# Output of a DFT surrogate

compound & symmetry & functional & predicted energy band gap [eV] \\
\hline
V$_{12}$Fe$_{10}$MoSe & Imm2 & ML-r2SCAN & 0.00 \\
Mg2As2O7 & C2/m & ML-r2SCAN & 4.28 \\